Estimated by a model fitted to DFT

At the estimated HSE06 level, an In–C defect pair (In_Ga–Cᵢ) in alpha-gallium nitride shows a binding energy Eb (> 0 is attractive) for (In_Ga-Cᵢ) (q = 0) formed from In_Ga (q = 0) + Cᵢ (q = 0) of 0.06 eV.

According to ML-HSE06, an Ag–C defect pair (Ag_Sn–C_Sn) in α-tin monoxide has a binding energy Eb (> 0 is attractive) for n-type limit, EF = Ec of 0.4 eV.